Machine-learning estimates, not calculations

Formula, Theory, Remark, Ideal work of separation [J/m²]
P6/mmm YGa2(10-11) on P-4m2 Ga2AsP(100) [zincblende (110)], ML-predicted r²SCAN+rVV10, this method failed a lab check: work of separation, 1.47